Machine-learning estimates, not calculations

CdTe [F-43m, #216], interstitial Ta diffusion, zinc-blende, net charge +5 / ML-predicted r²SCAN / migration barrier: 1.78 eV
Ru [P6₃/mmc, #194], diffusion of the O_{Ru}-V_{Ru} complex, hcp / estimated r²SCAN / migration barrier: 1.65 eV
GaN [P6₃mc, #186], interstitial Co diffusion, wurtzite, net charge 0 / ML-r²SCAN / migration barrier: 0.74 eV
BAs [F-43m, #216], interstitial Mn diffusion, zinc-blende, doubly positive / surrogate r²SCAN / migration barrier: 1.52 eV
ZrSiO₄ [I4₁/amd, #141], interstitial Ag diffusion, zircon-type, doubly positive / estimated HSE / migration barrier: 0.28 eV
Al₂O₃ [R-3c, #167], diffusion of the Re_{Al}-V_{Al} complex, corundum, singly negative / surrogate HSE / migration barrier: 3.13 eV
Si₃N₄ [P6₃/m, #176], interstitial Ti diffusion, β-phase, net charge 0 / estimated r²SCAN / migration barrier: 0.58 eV
YOF [R-3m], Be migration by the vacancy mechanism, rhombohedral, on Y's site, paired with a vacancy of Y, charge -4 / ML-estimated HSE / migration barrier: 2.3 eV
Sc2O3 [Ia-3], Ge migration by the interstitial mechanism, bixbyite, charge +2 / ML-estimated r²SCAN / migration barrier: 1.6 eV
SiC [P6₃mc, #186], interstitial Mo diffusion, 4H, net charge +4 / estimated HSE / migration barrier: 2.69 eV
TiN [Fm-3m, #225], diffusion of the H_{N}-V_{N} complex, rock-salt / ML-estimated r²SCAN / migration barrier: 2.37 eV
HfSiO4 [I41/amd], S migration by the vacancy mechanism, zircon-type, on O's site, paired with a vacancy of O, charge -2 / ML-estimated HSE / migration barrier: 4.56 eV
Rh [Fm-3m, #225], diffusion of the Ge_{Rh}-V_{Rh} complex, fcc / surrogate r²SCAN / migration barrier: 1.54 eV
SnO2 [P42/mnm], Br migration by the vacancy mechanism, rutile, on O's site, paired with a vacancy of O, charge +3 / estimated HSE / migration barrier: 2.31 eV
CaF₂ [Fm-3m, #225], interstitial vanadium diffusion, fluorite-type, doubly positive / estimated r²SCAN / migration barrier: 2.27 eV
BN [F-43m, #216], interstitial Ru diffusion, zinc-blende, doubly positive / ML-predicted r²SCAN / migration barrier: 2.37 eV